Machine-learning estimates, not calculations

[ML-estimated HSE06] ferroelectric orthorhombic hafnium dioxide, F-Be pair (F_O–Be_Hf) (remark: shallow levels aren't counted): charge-state transition level (-1/-3) referenced to the VBM = 5.77 eV